Machine-learning estimates for materials that may not exist.

With ML-r²SCAN+rVV10, we obtain for Cs₂PdS [P6₃/mmc, no. 194] a mean lattice thermal conductivity with one isotope of each element at 300 K by the Boltzmann equation in r2SCAN of 1.1 W/(m K).
With ML-r²SCAN, we obtain for ZnIn₂O₄ [Fd-3m, no. 227] a mean lattice thermal conductivity with one isotope of each element at 300 K by the Boltzmann equation in r2SCAN of 19 W/(m K).
With ML-r²SCAN+rVV10, we obtain for KSbS [P-3m1, no. 164] (at a temperature of 300 K) an isotopically pure lattice thermal conductivity of 1.2 W/(m K).
With ML-r²SCAN, we obtain for Ba₄Fe₂O₇ [P2₁/c, no. 14] (at a temperature of 300 K) an isotopically pure lattice thermal conductivity of 1.3 W/(m K).
With ML-r²SCAN+rVV10, we obtain for Ba5O3Se2 [Immm] a mean lattice thermal conductivity with one isotope of each element at 300 K by the Boltzmann equation in r2SCAN of 1.4 W/(m K).
Calculations on PbUSn₂S₆ [R3, no. 146] with ML-r²SCAN+rVV10 yield a mean lattice thermal conductivity with one isotope of each element at 300 K by the Boltzmann equation in r2SCAN of 1.1 W/(m K).
Calculations on CdAl₃Sb₃Te [Pmm2, no. 25] (at a temperature of 300 K) with ML-r²SCAN yield an isotopically pure lattice thermal conductivity of 9 W/(m K).
With ML-r²SCAN, we obtain for LiN₃·H₂O [P6₃/mcm, no. 193] (at a temperature of 300 K) an isotopically pure lattice thermal conductivity of 4 W/(m K).
With ML-r²SCAN, we obtain for SrMn₂P₂ [I4/mmm, no. 139] (at a temperature of 300 K) an isotopically pure lattice thermal conductivity of 5 W/(m K).
Calculations on Fe₃CoO₄ [Cmmm, no. 65] with ML-r²SCAN yield a mean lattice thermal conductivity with one isotope of each element at 300 K by the Boltzmann equation in r2SCAN of 12 W/(m K).
Calculations on Cd₄MnSe₅ [Cm, no. 8] (at a temperature of 300 K) with ML-r²SCAN yield an isotopically pure lattice thermal conductivity of 5 W/(m K).
Calculations on Sr3Yb4O9 [R3] (at 300 K) with ML-r²SCAN yield an isotopically pure lattice thermal conductivity of 4 W/(m K).
Calculations on AsTe₂ [C2, no. 5] with ML-r²SCAN+rVV10 yield a mean lattice thermal conductivity with one isotope of each element at 300 K by the Boltzmann equation in r2SCAN of 0.9 W/(m K).
With ML-r²SCAN, we obtain for LuVO₃ perovskite (at a temperature of 300 K) an isotopically pure lattice thermal conductivity of 6 W/(m K).
With ML-r²SCAN+U, we obtain for Sr₄CoTaO₈ [P1, no. 1] (at a temperature of 300 K) an isotopically pure lattice thermal conductivity of 3 W/(m K).
Calculations on Al₂Se₂S [Imm2, no. 44] (at a temperature of 300 K) with ML-r²SCAN+rVV10 yield an isotopically pure lattice thermal conductivity of 14 W/(m K).